It is known that Ca0.2793Ce0.6517Cd2.061Al0.008 has an ML-estimated Vickers hardness of 2.0 GPa.
It is known that YbPdGa₄ intermetallic has an ML-estimated Vickers hardness of 4.9 GPa.
It is known that RbV₁₀Si₂Au₄ has an ML-estimated Vickers hardness of 7.2 GPa.
It is known that K₂Ge₂O₅ has an ML-estimated Vickers hardness of 2.7 GPa.